Approximate values from a learned model for materials that may not exist (not calculations):

LaF3 in P-3c1, at 300 K by ML-r2SCAN -> lattice thermal diffusivity 0.63 mm²/s
magnesium orthostannate (Mg2SnO4) in R-3m, at 300 K by ML-r2SCAN+U -> lattice thermal diffusivity 7.8 mm²/s
La2NbO4 in P4/n, at 300 K by ML-r2SCAN -> lattice thermal diffusivity 3.20 mm²/s
SrCdFe2HgTe5 in R3m, at 300 K by ML-r2SCAN+rVV10 -> lattice thermal diffusivity 0.45 mm²/s